Estimates for ideal, clean interfaces

Within ML-estimated r2SCAN+rVV10, CuAl2(211)/K2Te(110) (remark: this method failed a lab check: work of separation) is found to have a work of separation of 0.65 J/m².
ZrSi2(010)/Ba2BiSbO6(11-20) was studied in ML-estimated r2SCAN+rVV10 (remark: this method failed a lab check: work of separation), where its work of separation equals 2.89 J/m².
Within ML-estimated r2SCAN+rVV10, TiTe2(0001)/Cs2HgO2(101) (remark: this method failed a lab check: work of separation) is found to have a work of separation of 0.23 J/m².
Pm-3m TiTc(100) on Fm-3m ScSb(100) was studied in ML-estimated r2SCAN+rVV10, where its work of separation equals 2.77 J/m².
Within ML-estimated r2SCAN+rVV10, Pnma Ir2Si(001) on I4/mmm Th2N2Te(102) (remark: this method failed a lab check: work of separation) is found to have a work of separation of 1.81 J/m².
P63/mmc TaS2(0001) on P63/mmc Ti2InN(0001) was studied in ML-estimated r2SCAN+rVV10, where its work of separation equals 3.14 J/m².
ZrRu(110)/CuInS2(110) was studied in ML-estimated r2SCAN+rVV10 (remark: this method failed a lab check: work of separation), where its work of separation equals 2.45 J/m².
Within ML-estimated r2SCAN+rVV10, TaS2(0001)/Rb2P3(001) (remark: this method failed a lab check: work of separation) is found to have a work of separation of 0.56 J/m².
Within ML-estimated r2SCAN+rVV10, P63/mmc PtSn(10-10) on R3c BiFeO3(11-20) (remark: this method failed a lab check: work of separation) is found to have a work of separation of 1.59 J/m².
Within ML-estimated r2SCAN+rVV10, TiB(001)/CaMg2As2(0001) (remark: this method failed a lab check: work of separation) is found to have a work of separation of 1.79 J/m².
Within ML-estimated r2SCAN+rVV10, P63/mmc Hf(0001) on Fm-3m NaCl(110) (remark: this method failed a lab check: work of separation) is found to have a work of separation of 0.77 J/m².
Fm-3m PtSn2(110) on R-3m PdCoO2(01-12) was studied in ML-estimated r2SCAN+rVV10, where its work of separation equals 1.44 J/m².
Ta2C(0001)/NbAs2(001) was studied in ML-estimated r2SCAN+rVV10, where its work of separation equals 4.26 J/m².
Within ML-estimated r2SCAN+rVV10, As2Te3(100)/RbErS2(0001) is found to have a work of separation of 0.28 J/m².
Ti2GaC(0001)/Fe3Al2Si4(001) was studied in ML-estimated r2SCAN+rVV10, where its work of separation equals 4.34 J/m².
YPt3(100)/TaRu(101) was studied in ML-estimated r2SCAN+rVV10, where its work of separation equals 4.94 J/m².
Ba2SnO4(001)/RbAu(110) was studied in ML-estimated r2SCAN+rVV10, where its work of separation equals 0.43 J/m².
Within ML-estimated r2SCAN+rVV10, Th(110)/HfN(100) is found to have a work of separation of 1.99 J/m².
Ag(111)/Fe2O3(0001) was studied in ML-estimated r2SCAN+rVV10 (remark: this method failed a lab check: work of separation), where its work of separation equals 1.47 J/m².
Within ML-estimated r2SCAN+rVV10, V3S(100)/OsSi(100) (remark: this method failed a lab check: work of separation) is found to have a work of separation of 4.36 J/m².
Ti6O(0001)/TaC(100) was studied in ML-estimated r2SCAN+rVV10, where its work of separation equals 3.87 J/m².
Within ML-estimated r2SCAN+rVV10, ScAl3(111)/SrTl(110) is found to have a work of separation of 1.52 J/m².
Within ML-estimated r2SCAN+rVV10, Ca4As2O(101)/InPS4(100) is found to have a work of separation of 0.52 J/m².
Ta2Si(112)/InOF(100) was studied in ML-estimated r2SCAN+rVV10 (remark: this method failed a lab check: work of separation), where its work of separation equals 3.3 J/m².